# Machine-learning estimates for possibly hypothetical materials

We ran ML-r2SCAN, quasi-harmonic to first order on MnMoTi2 (#225) and found that its mean linear thermal expansion at 300 K by r2SCAN is 8.9 10⁻⁶/K.
When BiK3 (#225) is calculated with ML-r2SCAN+rVV10, quasi-harmonic to first order, the mean linear thermal expansion at 300 K by r2SCAN is 40.0 10⁻⁶/K.